# Predictions of a model fitted to DFT for possibly hypothetical materials (not simulated directly)

Compound, Space group, Case, Functional, Frequency at 90% cumulative lattice thermal conductivity [cm-1]
Zn9Si2Po3Se3S7, Amm2, at 300 K, ML-r²SCAN+rVV10, 72
LiB₆C, Amm2, for T = 300 K, ML-r2SCAN meta-GGA, 346
Ca6Co(AlN2)2N3, P21212, at 300 K, ML-r2SCAN meta-GGA, 210
Hf₃PN₅, P-1, for T = 300 K, ML-r2SCAN meta-GGA, 189
Mg₃SmGaO₆, R-3c, for T = 300 K, ML-r2SCAN meta-GGA, 274
Al2Te5, Cmc21, at 300 K, ML-r²SCAN+rVV10, 90
GaCu₂O₄, C2/c, for T = 300 K, ML-r2SCAN meta-GGA, 190
CaSc₂SiO₆, R3, for T = 300 K, ML-r2SCAN meta-GGA, 216
Mg₂TaN₃, C2/c, for T = 300 K, ML-r2SCAN meta-GGA, 187
Sr2Ni3F10, C2/m, at 300 K, ML-r²SCAN+U, 260
Cd₂Nb₂O₇, P-1, for T = 300 K, ML-r2SCAN meta-GGA, 296
FePtInO₅, Cm, for T = 300 K, ML-r²SCAN+U, 150
orthorhombic antiperovskite Ba₃SiO, -, for T = 300 K, ML-r²SCAN+rVV10, 157
Ra₃Rh₂O₉, R-3c, for T = 300 K, ML-r2SCAN meta-GGA, 145
YbAsO₄, I4₁/amd, for T = 300 K, ML-r2SCAN meta-GGA, 164
K₂CaNb₂O₇, I4/mmm, for T = 300 K, ML-r2SCAN meta-GGA, 362
Sr3Hf4Mn8Pb9O36, P-1, at 300 K, ML-r²SCAN+U, 284
Ag₆TaNbTe₈, P-4m2, for T = 300 K, ML-r²SCAN+rVV10, 44
LiDyCdTe3, Cmcm, at 300 K, ML-r²SCAN+rVV10, 73
MnCl2, R-3m, at 300 K, ML-r²SCAN+U+rVV10, 134
ZnGaSbSe, R3m, for T = 300 K, ML-r²SCAN+rVV10, 90
MgCdZn2S4, R3, at 300 K, ML-r2SCAN meta-GGA, 85
Ni₃Sn₂GeBi₆O₁₈, P-3, for T = 300 K, ML-r²SCAN+U, 177
SrBeO₂, I-42d, for T = 300 K, ML-r2SCAN meta-GGA, 381
TiMoSe₂S₂, P-6m2, for T = 300 K, ML-r²SCAN+rVV10, 144
Ca2CoSi2O7, C2/c, at 300 K, ML-r²SCAN+U, 304
K₈Rb₄Fe₃Te₉, Cmc2₁, for T = 300 K, ML-r2SCAN meta-GGA, 58
La₃PtO₆, R-3, for T = 300 K, ML-r2SCAN meta-GGA, 121
HfV9Cr3Cu2S20, Cm, at 300 K, ML-r2SCAN meta-GGA, 114
Nd₃(SeO₆)(BO₃), P6₃, for T = 300 K, ML-r2SCAN meta-GGA, 127
Bi₄Te₂Se₂SO, P2₁2₁2₁, for T = 300 K, ML-r²SCAN+rVV10, 109
KRbAl₂Sb₂O₉, P-1, for T = 300 K, ML-r2SCAN meta-GGA, 345